Machine-learning estimates, not calculations

P6/mmm MgB2(10-11) grown on P4/mbm Mo3B2(201) / estimated r²SCAN+rVV10 / work of separation: 4.22 J/m2